Surrogate-model predictions

According to ML-HSE06, a Si_Al substitution beside substitutional Si on the Al sublattice in theta-Al2O3 in C2/m (remark: shallow levels aren't counted) has a transition level above valence band (+2/0) of 5.46 eV.